compound & symmetry & theory & result \\
\hline
V2As2O7 & I41md & ML-HSE06 & electronic permittivity 3.9 \\
Mg$_{3}$ZnSi$_{3}$As$_{6}$Se & R3 & ML-r²SCANh & electronic permittivity 8.0 \\
MgZnO$_{2}$ & Cmcm & ML-r²SCAN+U and HSE06 & electronic permittivity 3.3 \\
Na$_{4}$TiMoS$_{4}$O$_{2}$ & C2 & ML-r²SCAN & electronic permittivity by r2SCAN 5.7 \\
NdSc(BO$_{3}$)$_{2}$ & Pmc2$_{1}$ & ML-HSE06 & electronic permittivity 3.4 \\
SrLiBSe$_{3}$ & P6$_{3}$/m & ML-HSE06 & electronic permittivity 4.5 \\
Rb4Re2O9 & C2 & ML-HSE06 & electronic permittivity 2.7 \\
YHfSbO$_{6}$ & Imm2 & ML-r²SCAN & electronic permittivity 4.0 \\
Cs$_{2}$Sr$_{2}$SbAsO$_{6}$ & P$\bar{3}$ & ML-HSE06 & electronic permittivity 3.0 \\
Bi$_{3}$ScSe$_{6}$ & P4/nmm & ML-r²SCAN and r²SCAN+rVV10 & electronic permittivity 16 \\
Sm$_{3}$CoGaS$_{7}$ & P6$_{3}$ & ML-HSE06 & electronic permittivity 6.4 \\
Ca$_{2}$Ge$_{3}$O$_{8}$ & R$\bar{3}$m & ML-r²SCAN and HSE06 & electronic permittivity 3.3 \\
CaMgBeCl$_{4}$F$_{2}$ & C2 & ML-HSE06 & electronic permittivity 2.5 \\
Ga4SnSb2Te & C2221 & ML-r²SCAN & electronic permittivity 16 \\
Ca$_{3}$LaAs$_{3}$ & R3c & ML-r²SCAN and r²SCAN+rVV10 & electronic permittivity 10 \\
LuGa3Fe4B4O18 & R32 & ML-r²SCANh & electronic permittivity 4.0 \\